Machine-learning estimates for possibly hypothetical materials

Ni3AuGa2 (P4/mmm) by ML-DFT (r2SCAN) → plasma frequency 5.78 eV
CaSbTe$_2$F (No. 129) by ML-r2SCAN+rVV10 → bulk modulus K 43.9 GPa
Hf$_2$Zr$_2$WC$_5$ (001) (No. 12) by ML-DFT (r2SCAN) → WF 3.41 eV
ZrO$_2$–largely disordered Ca$_3$Ba interface by ML-DFT (r2SCAN) (remark: a learned potential made the glass) → unrelaxed interfacial separation energy per unit area 3.58 J m-2
Y5Ir4Sn (P4/mmm), (201) surface by an ML model of the study of adsorption in HSE06+D4 (starting from r2SCAN's structures) → HSE06-D4 adsorption energy of OH -2.09 eV
Al$_2$Cd$_{10}$Ga$_3$Ag$_5$S$_{20}$ (No. 44) by ML-DFT (r2SCAN) → E$_f$ -0.75 eV per atom
Pd$_8$AuSe$_2$ (001) (No. 8) by ML-DFT (r2SCAN) → WF 4.98 eV
Hf$_3$ZrO$_8$ (No. 1), niobium at the hafnium position (NbHf), in the growth that favours it most by ML-r2SCAN with HSE06 band edges (remark: further charges may be stable) → defect formation energy with E$_F$ halfway between the VBM and CBM 0.26 eV
a-Ta-Y-Ge-Si-O (cation ratio Ta:Y:Ge:Si = 49:25:15:11) by ML-r2SCAN+rVV10 (remark: a learned potential made the glass) → Young's modulus 90 GPa
C3H7O2N (P-1), neutral C vacancy, C-rich by ML-DFT (r2SCAN) → E$_{form}$ 0.96 eV
KIn$_3$F$_{10}$ (No. 225), at 300 K by ML-DFT (r2SCAN) → isotopically pure lattice thermal conductivity 1.45 W/(m K)
Ti$_3$TaZn$_2$ (012) (No. 47) by ML-DFT (r2SCAN) → surface formation energy 2.14 J m-2
SnCuSeF (No. 129) by ML-DFT (r2SCAN) (remark: without LO-TO splitting) → top zone-centre optical mode 265 cm⁻¹
Pd$_7$Se$_2$(100)/rhombohedral InSe(0001) contact by ML-r2SCAN+rVV10 with HSE06 band edges (remark: this method failed a lab check) → φ$_{Bn}$ 0.14 eV
amorphous SiO$_2$/HfO$_2$ gate stack with 75% In–25% Lu oxide dipole layer by ML-DFT (r2SCAN) (remark: a learned potential made the glass; this method failed a lab check; the HfO2 is largely crystalline) → V$_t$ shift -0.159 V
Ba2Al2Te5 (C2/c) by ML-DFT (r2SCAN) → directionally averaged lattice thermal conductivity κ$_l$ at 300 K for a monoisotopic composition (Peierls–Boltzmann equation, r2SCAN) 0.52 W/(m K)
CoNi$_2$Al$_3$ (No. 123), Co_Al + Al_Co antisite pair, charge: 0 by ML-DFT (r2SCAN) → antisite pair formation energy (nearby sites) 1.44 eV
I4/mmm WSi2(001) on R-3 CaSnO3(01-12) by ML-r2SCAN+rVV10 with HSE06 band edges (remark: this method failed a lab check) → φ$_{Bn}$ 0.75 eV
Ca$_3$Cd$_2$O$_5$ (011) (No. 71) by ML-DFT (r2SCAN) → surface formation energy 1.07 J m-2
BaBr$_2$·2H$_2$O (No. 15) by ML-r2SCAN+rVV10 → electron effective mass 0.36 m₀
C$_{16}$H$_{10}$ClFTe (No. 161) by ML-r2SCAN+rVV10 → electron effective mass 4.5 m₀
Al$_2$Sn$_2$O$_7$ (No. 15) by ML-DFT (r2SCAN) → bulk modulus K 112 GPa
YTaIr$_2$As$_2$ (010) (No. 31) by ML-DFT (r2SCAN) → ionization energy 3.43 eV
K2RbCd3C3O9F3 (P-6c2) by ML-hybrid DFT (HSE06) → estimated energy band gap 4.91 eV
ML ZrSe$_2$/Cu(110) interface by ML-r2SCAN+rVV10 with HSE06 band edges (remark: this method failed a lab check) → φ$_{Bn}$ 0.24 eV
Co2Hf3N3 (I4/mmm) by ML-DFT (r2SCAN) → modulus of rigidity 154 GPa
BaCu2Ge (P63/mmc) by ML-hybrid DFT (HSE06) → estimated energy band gap 0.00 eV
Tl$_2$Zn$_3$S$_4$ (No. 72) by ML-DFT (r2SCAN) → low-frequency dielectric constant 27.7
Li$_2$SnS$_2$ (No. 164), sulfur vacancy (VS) by ML-r2SCAN with HSE06 band edges (remark: further charges may be stable) → acceptor ionization energy (0/-1) 1.73 eV
Sc$_3$Pt$_4$Ge$_4$ (No. 12) by ML-DFT (r2SCAN) → plasma frequency 2.97 eV
PdPt$_4$Cu$_4$ (No. 139) by ML-DFT (r2SCAN) → plasma frequency 5.63 eV
Ba$_x$Ca$_{1-x}$TiO$_3$ (x = 0.5)/AgTa$_x$Nb$_{1-x}$O$_3$ (x = 0.5) heterostructure, (001) orientation, at the in-plane lattice constant of SrTiO$_3$ by an ML model of a dielectric-dependent hybrid + SOC (remark: this method failed a lab check) → valence band offset ΔE$_v$ (positive if lower in the second layer) -0.53 eV